Estimates, from a fitted model

# ML-estimated formation enthalpy [eV/atom]; ML-estimated volume per atom [Å³]; ML-estimated bulk modulus K [GPa]; ML-estimated Debye temperature [K]; ML-estimated shear modulus [GPa]
Sr(CsO)2: -1.9, 25.4, 33.6, 179, 13.3
NaZn2C3SN5: -0.18, 16.38, 27.4, 260, 11.6
I3Sc: -1.4, 38.3, 13.9, 134, 9.2
ErZr12: -0.06, 23.8, 86, 260, 35.4
Pr0.1Sm0.9CoO2.982: -2.6, 10.76, 184, 484, 96
Cs2NaLuI6: -1.7, 44.2, 13.5, 112, 6.9
BaSb4: -0.52, 33.8, 27.8, 167, 15.6
Pb0.94Sr0.06Zr0.3Ti0.7O3: -2.6, 13.30, 81, 311, 43.1
KP3: -0.31, 26.6, 14.5, 234, 9.0
Li2PbBr6: -1.2, 28.4, 17.9, 142, 7.6
Pd2TiIn: -0.57, 16.29, 142, 238, 36.5
Gd4GeSe3: -1.8, 25.2, 72, 250, 41.0
Sc2Rh [Fd-3m]: -0.72, 19.54, 100, 236, 17.6
Rb5Fe4Ge2Br17: -1.3, 31.3, 16.1, 144, 7.7
NdTeF [P4/nmm]: -2.9, 22.4, 76, 264, 38.3
K2PdPtI4Br2: -0.9, 34.2, 15.7, 120, 6.3